1. Ba2Mg5In5Ag4 in R-3m, no. 166: ML-DFT (r2SCAN) worst-axis resistivity scaling figure of merit ρ_0 × λ 35.3 ×10⁻¹⁶ Ω m²